Im-3m tungsten(110)/Pnma calcium titanate (100) stack | ML-r2SCAN+rVV10 with HSE06 band edges (remark: this method failed a lab check) | Schottky barrier height for electrons: 0.2 eV
ZnMo3F20 [P-1], temperature: 300 K | ML-r2SCAN+U | lattice thermal conductivity without isotope scattering: 0.6 W m⁻¹ K⁻¹
a-Al0.8Ta0.2O1.7 on gallium nitride | ML-r2SCAN with hybrid band edges (remark: a learned potential made the glass; this method failed a lab check) | CBO (Al0.8Ta0.2O1.7 relative to GaN): 2.4 eV
CuNi2 [Immm], (110) surface | ML-r2SCAN | work function: 4.8 eV
NbGaO4 [Pc] | ML-r2SCANh | static relative permittivity: 23
ScVTe2 [P-3m1], (0001) surface | ML-r2SCAN | work function: 4.2 eV
NaAlTe2 [P4mm], (210) surface | an ML model of the study of adsorption in HSE06+D4 (starting from r2SCAN's structures) | CO adsorption energy (HSE06+D4): -0.5 eV
PtGe [Pnma], (100) surface | ML-r2SCAN | r2SCAN E_ad(NH3): -0.9 eV
LaScCuGe2 [P6_3/mmc], (10-12) surface | ML-r2SCAN | surface energy per unit area: 1.2 J m-2
BaAgScSe3 [P2_1/m], scandium-site manganese | ML-HSE06 (remark: further charges may be stable) | (0/-) level relative to the valence band maximum: 0.0 eV
K2Lu2HfO6 [C2/m], temperature: 300 | ML-r2SCAN | isotope-pure κ_ph at T = 300 K, averaged over directions (BTE, r2SCAN): 6 W m⁻¹ K⁻¹
film of R-3c aluminum fluoride (11-20) on Fm-3m calcium sulfide (100) | ML-r2SCAN+rVV10 (remark: this method failed a lab check) | interface separation energy: 0.6 J m-2